Throughout this document, values are a machine-learned model's estimates of what the named functional would produce, not calculations or measurements. Some random noise has been added.

With ML-estimated r2SCAN, the relaxed interfacial work of separation for Ir(111)/HfO2(111) (baddeleyite structure) with Cr at 1/4 monolayer coverage between film and substrate (remark: not checked against measurements) is 1.0 J/m2.
The entry for Pd(001) on tungsten carbide-type MoC(10-10) with 13.6 atoms of Cl per square nanometre between them (remark: this method has passed no lab check, and failed one on pairs that react) records the ML-estimated r2SCAN+rVV10 work of separation (relaxed, with the impurity staying on whichever surface gives the lower energy) as 2.0 J/m².
The ML-estimated r2SCAN functional places the relaxed separation work for In(101) on Nb-ended NbB2(0001) (aluminium diboride structure) with a sheet density of 5.3e14 C atoms per cm² trapped beneath the film (remark: not checked against measurements) at about 2.07 J/m2.
Method: ML-estimated r2SCAN+rVV10; property: relaxed separation work (lower of the values for leaving the impurity on the film or on the substrate); structure: the Pt3Sn(111)/O-ended PdCoO2(0001) (delafossite structure) boundary decorated with 7.9 atoms/nm² of F (remark: this method has passed no lab check, and failed one on pairs that react); value: 0.8 J/m2.
For the Ru(0001)/litharge-type PbO(001) boundary decorated with Zr at an areal density of 8.4 nm^-2 (remark: this method failed a lab check: a work of adhesion's change between two substrates), we find the ML-estimated r2SCAN+rVV10 relaxed work of separation (impurity left on the energetically preferred surface) to be 1.8 J/m2.
What does ML-estimated r2SCAN+rVV10 give for the interfacial work of separation of the Pd(001)-on-ZrO2(110) (polar orthorhombic hafnia structure) interface carrying 0.19 ML of Zr (remark: this method failed a lab check: a work of adhesion's change between two substrates)? 2.0 J/m².
